Estimates for ideal, clean interfaces

Crystal & Method & Remark & Work of separation W$_{sep}$ [J/m^2] \\
\hline
AgMg(110) in contact with MoN(0001) (δ-MoN type) & ML-predicted r²SCAN+rVV10 & this method has passed no lab check, and failed one on pairs that react & 2.6 \\
Cmmm BiTi8O7(010) on P63/mcm Sc5Ge3(10-10) & ML-predicted r²SCAN+rVV10 & - & 2.4 \\
trigonal PdTe$_2$(0001)/cubic Co$_2$MnGe(111) interface & ML-predicted r²SCAN+rVV10 & - & 2.7 \\
hexagonal TaS$_2$(0001)/hexagonal Mg(0001) interface & ML-predicted r²SCAN+rVV10 & - & 1.5 \\
GaSe(0001) (P$\bar{6}$m2)/rhombohedral La$_2$GeI$_2$(0001) interface & ML-predicted r²SCAN+rVV10 & - & 0.2 \\
rhombohedral Bi$_2$Se$_3$(0001)/cubic ZnTe(111)A interface & ML-predicted r²SCAN+rVV10 & - & 0.4 \\
hexagonal Ru$_7$B$_3$(10$\bar{1}$0)/monoclinic La$_2$SiO$_5$(10$\bar{1}$) interface & ML-predicted r²SCAN+rVV10 & this method failed a lab check: work of separation & 1.5 \\
cubic HfPdSn(110)/tetragonal TbPO$_4$(100) interface & ML-predicted r²SCAN+rVV10 & - & 1.6 \\
tetragonal MoO$_2$(101)/tetragonal NbGa$_3$(101) interface & ML-predicted r²SCAN+rVV10 & - & 2.2 \\
cubic LaMg$_2$(111)/cubic CuI(110) interface & ML-predicted r²SCAN+rVV10 & this method failed a lab check: work of separation & 1.4 \\
cubic CdSe(100)/tetragonal Sr$_2$ZnN$_2$(001) interface & ML-predicted r²SCAN+rVV10 & - & 0.8 \\
cubic HfRu(110)/monoclinic La$_2$Si$_2$O$_7$(011) interface & ML-predicted r²SCAN+rVV10 & this method failed a lab check: work of separation & 1.3 \\
CoAl(110) in contact with TiB(210) (FeB type) & ML-predicted r²SCAN+rVV10 & this method has passed no lab check, and failed one on pairs that react & 4.5 \\
cubic Ir$_3$Ge$_7$(100)/cubic Ag(100) interface & ML-predicted r²SCAN+rVV10 & - & 1.9 \\
cubic NbIr$_3$(111)/cubic Cu(111) interface & ML-predicted r²SCAN+rVV10 & - & 4 \\
hexagonal Ti$_2$AlN(0001)/tetragonal CoPt(100) interface & ML-predicted r²SCAN+rVV10 & - & 5.7 \\
hexagonal LaGa$_2$(0001)/rhombohedral Zr$_3$O(0001) interface & ML-predicted r²SCAN+rVV10 & - & 3.4 \\
rhombohedral B$_{13}$C$_2$(01$\bar{1}$2)/monoclinic InGa$_3$N$_4$(010) [wurtzite (11-20)] interface & ML-predicted r²SCAN+rVV10 & this method failed a lab check: work of separation & 3.6 \\
Fd-3m ZnAl2S4(110) on R-3c AlF3(11-20) & ML-predicted r²SCAN+rVV10 & - & 0.9 \\
orthorhombic BaAg$_2$(011)/TaN(11$\bar{2}$0) (P$\bar{6}$m2) interface & ML-predicted r²SCAN+rVV10 & - & 1.7 \\
Pm-3n Nb3Pt(110) on Pnma YAlO3(001) & ML-predicted r²SCAN+rVV10 & this method failed a lab check: work of separation & 2.2 \\
cubic ZrN(100)/trigonal PtS$_2$(0001) interface & ML-predicted r²SCAN+rVV10 & this method failed a lab check: work of separation & 1.8 \\
tetragonal TaBO$_4$(110)/orthorhombic ZnO$_2$H$_2$(001) interface & ML-predicted r²SCAN+rVV10 & - & 1.2 \\
cubic ScAl$_3$(111)/hexagonal Zn(0001) interface & ML-predicted r²SCAN+rVV10 & - & 1.6 \\
cubic Po(100)/cubic Mo$_3$Ge(100) interface & ML-predicted r²SCAN+rVV10 & - & 2.4 \\
orthorhombic ZnSiN$_2$(100)/cubic MgRh$_2$O$_4$(111) interface & ML-predicted r²SCAN+rVV10 & - & 2.8 \\
orthorhombic Cu$_2$HgSiSe$_4$(010)/orthorhombic Ag$_3$AsS$_4$(010) interface & ML-predicted r²SCAN+rVV10 & - & 0.7 \\
hexagonal VP(10$\bar{1}$0)/orthorhombic AuSn$_4$(001) interface & ML-predicted r²SCAN+rVV10 & - & 1.3 \\
hexagonal InGaO$_3$(0001)/tetragonal AgInS$_2$(101) interface & ML-predicted r²SCAN+rVV10 & - & 0.8 \\
tetragonal Ta$_2$B(101)/tetragonal In(101) interface & ML-predicted r²SCAN+rVV10 & - & 2.8 \\
P63/mmc Re(10-11) on Pm-3m TmTl(111) & ML-predicted r²SCAN+rVV10 & - & 3.1 \\
cubic NbO(100)/trigonal PdTe$_2$(0001) interface & ML-predicted r²SCAN+rVV10 & - & 2.2 \\